Neither calculated nor measured, every value below is a machine-learned model's estimate of what the named method would find. Some random noise has been added.

We report the ML-estimated r2SCAN meta-GGA relaxed interfacial work of separation for the Pb(001)/Ti2N(111) (anti-rutile structure) interface with 10.4 atoms/nm² of Si (remark: not checked against measurements) as 0.40 J m-2.
ML-estimated r2SCAN+rVV10 puts the relaxed work of separation for an interface holding H at an areal density of 12.0 nm^-2 between Au(001) and Al-terminated Nb2AlC(0001) (211 MAX structure) (remark: this method has passed no lab check, and failed one on pairs that react) at about 1.7 J m-2.
System: a layer of Pb(001) on a substrate of Ta-terminated TaB2(0001) (aluminium diboride structure) with 1.2e15 atoms/cm² of S sandwiched between them (remark: this method has passed no lab check, and failed one on pairs that react); functional: ML-estimated r2SCAN+rVV10; relaxed separation energy per unit area: 0.5 J m-2.
Applied to the NiAl(110)/TiC(110) (rock salt structure) interface after the addition of an amount of H equivalent to 1/4 ML (remark: not checked against measurements), ML-estimated r2SCAN meta-GGA gives the work of separation after relaxation as 2.3 J m-2.
In this work, the relaxed work of separation for Al3Sc(111) in contact with AlF3(01-12) (rhombohedral trifluoride structure) across an interface containing 9.0e14 C atoms per square centimetre (remark: this method failed a lab check: a work of adhesion's change between two substrates) at the ML-estimated r2SCAN+rVV10 level is 1.0 J m-2.
The table lists the ML-estimated r2SCAN+rVV10 interfacial work of separation (both surfaces relaxed, impurity retained by the one that binds it more strongly) for the Ta(110)/BaO-terminated BaTiO3(001) (cubic perovskite structure) interface after the addition of H at 6.3 atoms per nm² (remark: this method failed a lab check: a work of adhesion's change between two substrates) as 0.89 J m-2.
